Predictions of a model fitted to DFT for materials that may not exist (not simulated directly).

With ML-DFT (r2SCAN), we obtain for Cu9LaSi4 in Cmme a bulk modulus of 140 GPa.

Calculations on the Pt(100) (Fm-3m)/Ag2MoO4(110) (Fd-3m) interface with ML-r²SCAN+rVV10 with HSE06 band edges (remark: this method failed a lab check) yield an electron barrier of 2.07 eV.

With ML-DFT (r2SCAN), we obtain for AuPd6Mo in P4/mmm a bulk modulus of 195 GPa.

With ML-DFT (r2SCAN), we obtain for Mn5Cu4Ta in P4/mmm a shear modulus of 57 GPa.

Calculations on the (201) surface of Pu2Cr2Ag in P4/mbm with ML-RPBE yield an adsorption energy of H by RPBE of -0.59 eV.

With ML-r²SCAN+rVV10 with HSE06 band edges, we obtain for a film of PrOBr(001) (P4/nmm) on AlInAs2(001) (P-4m2) [zincblende (100)] (remark: 4f levels left out) a valence offset (film less substrate) of -3.01 eV.

Calculations on Zn3Ga on amorphous ZrO2 with ML-DFT (r2SCAN) (remark: a learned potential made the glass) yield a unrelaxed work of separation of 0.82 J/m².

Calculations on the Ti2Ga/Si(110) interface, with segregated Pt with ML-r²SCAN with HSE06 band edges (remark: this method failed a lab check) yield an electron barrier of 0.47 eV.